Surrogate-model predictions

[ML-predicted r2SCAN+rVV10] CoSn(20-21) (P6/mmm)/CoPt(001) (P4/mmm) stack: work of separation = 3.44 J/m²
[ML-predicted r2SCAN+rVV10] RuAl(100) (Pm-3m)/MgAl2O4(100) (Fd-3m) stack (remark: this method failed a lab check: work of separation): work of separation = 2.38 J/m²
[ML-predicted r2SCAN+rVV10] Pnma PtGe(001) on Ibam V6Si5(110): work of separation = 2.83 J/m²
[ML-predicted r2SCAN+rVV10] Ta3S2(010) (Aem2)/Zr5Te4(110) (I4/m) stack: work of separation = 0.8 J/m²
[ML-predicted r2SCAN+rVV10] ScSi(010) (Cmcm)/YMg(100) (Pm-3m) stack: work of separation = 2.55 J/m²
[ML-predicted r2SCAN+rVV10] Nb(110)/rock salt-structured NbN(001) interface (remark: this method has passed no lab check, and failed one on pairs that react): work of separation = 3.09 J/m²
[ML-predicted r2SCAN+rVV10] Pb(001)/rock salt-structured ScN(001) interface (remark: this method failed its lab check): work of separation = 0.57 J/m²
[ML-predicted r2SCAN+rVV10] YH2(111) (Fm-3m)/NdCuS2(001) (P21/c) stack (remark: this method failed a lab check: work of separation): work of separation = 1.12 J/m²
[ML-predicted r2SCAN+rVV10] Ru7B3(10-10) (P63mc)/MoO2(001) (P42/mnm) stack: work of separation = 2.68 J/m²
[ML-predicted r2SCAN+rVV10] In(101)/molybdite-structured MoO3(100) interface (remark: this method failed a lab check: a work of adhesion's change between two substrates): work of separation = 0.78 J/m²
[ML-predicted r2SCAN+rVV10] Fm-3m Cu(110) on Pnma MoGe2(101): work of separation = 3.14 J/m²
[ML-predicted r2SCAN+rVV10] MoO2(010) (P21/c)/SrGa4O7(100) (C2/c) stack (remark: this method failed a lab check: work of separation): work of separation = 1.54 J/m²